Estimates for ideal, clean interfaces

Q: What does surrogate r2SCAN+rVV10 give for HfMo2(111) on a CoSn2(110) substrate?
A: The work of separation is 4.33 J m-2.

Task: estimate the surrogate r2SCAN+rVV10 result for V2O5(001) on a ZnRh2O4(111) substrate.
Answer: work of separation 1.2 J m-2

Task: estimate the surrogate r2SCAN+rVV10 result for P21/c Co2Al9(001) on F-43m CdSe(100) (remark: this method failed a lab check: work of separation).
Answer: work of separation 1.62 J m-2

Q: What does surrogate r2SCAN+rVV10 give for P21/m PbTi3O7(100) on I4/mmm Bi2O2Te(112)?
A: The work of separation is 0.53 J m-2.

Q: What does surrogate r2SCAN+rVV10 give for Pm-3m MgPd(111) on P4/mmm NbIr(101)?
A: The work of separation is 3.26 J m-2.

Task: estimate the surrogate r2SCAN+rVV10 result for Sr(10-10) on a MoGe2(001) substrate.
Answer: work of separation 2.26 J m-2

Q: What does surrogate r2SCAN+rVV10 give for C2/c Pd5B2(100) on Pna21 ZnSiN2(010) (remark: this method failed a lab check: work of separation)?
A: The work of separation is 2.16 J m-2.

Task: estimate the surrogate r2SCAN+rVV10 result for a film of Rh(111) on ZrO2(001) (baddeleyite structure) (remark: this method failed a lab check: a work of adhesion's change between two substrates).
Answer: work of separation 1.63 J m-2